Surrogate-model predictions

Within ML-estimated HSE06, the Ti interstitial in charge state +4 in wurtzite GaN is found to have a migration enthalpy of 1.79 eV.
The nearest-neighbour configuration of Cl at a site normally held by P and Re on the In sublattice in zinc-blende InP was studied in ML-HSE06 (remark: shallow levels aren't counted), where its transition level above valence band (+2/+1) equals 0.95 eV.
The C vacancy as a nearest neighbour of substitutional F on the C site in 3C-SiC was studied in surrogate HSE06 (remark: shallow levels aren't counted), where its +1/0 ionization level above the VBM equals 2 eV.
W on Al's site next to interstitial Mn in sapphire (Al2O3) was studied in ML-HSE06 (remark: shallow levels aren't counted), where its +1/0 ionization level above the VBM equals 5.22 eV.
Within ML-predicted HSE06, interstitial H with a single Cl atom replacing Si as its nearest neighbour in silicon (remark: shallow levels aren't counted) is found to have a +2/+1 thermodynamic level (from VBM) of 0.62 eV.
Within ML-HSE06, F at an O site next to a N interstitial in rutile (TiO2) (remark: shallow levels aren't counted) is found to have a E(+3/+2) − E_VBM of 1.45 eV.
Substitutional Ta on the Zr site and the In_Si substitutional defect on neighbouring sites in ZrSiO4 (space group I41/amd) was studied in ML-HSE06, where its fixed-charge binding energy for In_Si(-1) + Ta_Zr(0) → In_Si–Ta_Zr(-1) equals 0.24 eV.
A single I atom replacing O directly beside the Al_Hf substitutional defect in monoclinic HfO2 was studied in ML-predicted HSE06 (remark: shallow levels aren't counted), where its transition level above valence band (+6/+4) equals 0.47 eV.
A complex of a Zn_Ge substitution and an extra, interstitial C atom in diamond-cubic Ge (space group Fd-3m) was studied in ML-HSE06 (remark: shallow levels aren't counted), where its thermodynamic charge transition level (0/-1) from the valence band equals 0.29 eV.
Within estimated HSE06, one Be atom in an interstitial position immediately neighbouring Ge substituting for Sn in litharge-type SnO is found to have a fixed-charge binding energy (q = +2) of 0.21 eV.
Within estimated HSE06, interstitial Mn next to interstitial O in wurtzite AlN is found to have a binding energy associated with Mn_i(+1) + O_i(0) → Mn_i–O_i(+1) of 1.52 eV.
The Re_Zr-Cu_i pair in HfZrO4 (space group Pc) (an ordered alloy) was studied in ML-predicted HSE06, where its binding energy (Fermi level at mid-gap) equals 0.28 eV.
A complex of the H_i defect and one Mn atom in an interstitial position at nearest-neighbour separation in fluorite CaF2 was studied in ML-HSE06, where its fixed-charge binding energy for H_i(+1) + Mn_i(+2) → H_i–Mn_i(+3) equals -0.69 eV.
Within ML-HSE06, a complex of manganese on the aluminum site and an extra, interstitial hydrogen atom in rhombohedral LaAlO3 (space group R-3c) is found to have a pair binding energy at total charge +1 of 0.35 eV.
Within surrogate HSE06, substitutional Ni on the Ga site paired with a vacancy left by a missing As atom at nearest-neighbour distance in zinc-blende GaAs (space group F-43m) is found to have a neutral complex dissociation energy of 1.64 eV.
Within ML-estimated hybrid DFT (HSE06), Ga on Mo's site next to interstitial vanadium (V, which isn't a vacancy) in 2H-MoS2 (space group P63/mmc) is found to have an E_bind for Ga_Mo[2-] + vanadium_i[2+] → (Ga_Mo-vanadium_i)[0] (positive means attraction) of 2.24 eV.